Estimated by a model fitted to DFT

{"compound": "Cmcm HfSi2(021) on Cmcm DyCl3(001)", "method": "ML-predicted r²SCAN+rVV10", "remark": "this method failed a lab check: work of separation", "separation work [J m⁻²]": 0.4}
{"compound": "R-3m KErS2(0001) on R-3m CsICl2(10-11)", "method": "ML-predicted r²SCAN+rVV10", "separation work [J m⁻²]": 0.48}
{"compound": "1T'-MoTe2(001) deposited on cubic Sc3InN(110)", "method": "ML-predicted r²SCAN+rVV10", "separation work [J m⁻²]": 1.59}
{"compound": "film of Ag(001) on Nb-terminated NbB2(0001)", "method": "ML-predicted r²SCAN+rVV10", "remark": "this method has passed no lab check, and failed one on pairs that react", "ideal work of separation (W_sep) [J m⁻²]": 3.22}
{"compound": "tetragonal Fe2B(101) deposited on hexagonal TiB2(10-11)", "method": "ML-predicted r²SCAN+rVV10", "separation work [J m⁻²]": 4.21}
{"compound": "cubic YIr2(110) deposited on monoclinic CuAl(11-2)", "method": "ML-predicted r²SCAN+rVV10", "separation work [J m⁻²]": 4.06}
{"compound": "P42/mmc PtS(101) on Fd-3m Y2Ti2O7(110)", "method": "ML-predicted r²SCAN+rVV10", "separation work [J m⁻²]": 0.69}
{"compound": "cubic CoAl2O4(100) deposited on perovskite YScO3(100)", "method": "ML-predicted r²SCAN+rVV10", "separation work [J m⁻²]": 2.64}